Estimates, from a fitted model

For each compound: ML-estimated band gap [eV]; ML-estimated modulus of rigidity [GPa]
Mg0.05Fe0.95GeN2, 1.85, 84
LaSmErAsO7, 4.73, 59
O7S2Yb2, 3.34, 38.1
Na2Be(SiSe3)2, 3.08, 12.6
KO6S2Sc, 5.55, 18.9
AgNdS3Sr, 2.55, 30.3
Ba2Zn0.16Cd0.04B2S5.2, 3.44, 16.3
LaZnP0.7As0.3O, 1.54, 46.6